Estimates for ideal, clean interfaces

Formula	Method	Remark	Work of separation [J/m²]
YZn(100) (Pm3̄m) on top of SrO(100) (Fm3̄m)	ML-estimated r2SCAN+rVV10	this method failed a lab check: work of separation	1.67
PdCoO₂(011̄2) (R3̄m) on top of SrPd₂(111) (Fd3̄m)	ML-estimated r2SCAN+rVV10	-	1.9
GaSe(0001) (P6̄m2) on top of Al₂TiO₅(010) (Cmcm)	ML-estimated r2SCAN+rVV10	-	0.31
Hf₅Ge₃(101̄0) (P6₃/mcm) on top of SiC(110) (F4̄3m)	ML-estimated r2SCAN+rVV10	this method failed a lab check: work of separation	4.51
CuAu(101) on top of Pd₂Si(112̄1)	ML-estimated r2SCAN+rVV10	this method has passed no lab check, and failed one on pairs that react	2.66
Ir(111) on top of La-terminated La₂SiO₅(010)	ML-estimated r2SCAN+rVV10	this method failed a lab check: a work of adhesion's change between two substrates	1.08
Fm-3m ThP(100) on Fm-3m Co2MnSn(100)	ML-estimated r2SCAN+rVV10	-	3.48
Hf₃AlN(001) (Cmcm) on top of PdS₂(001) (Pbca)	ML-estimated r2SCAN+rVV10	this method failed a lab check: work of separation	2.54